* LaScO3 (I4/mcm, #140): ML-DFT-HSE06 estimated band gap 5.43 eV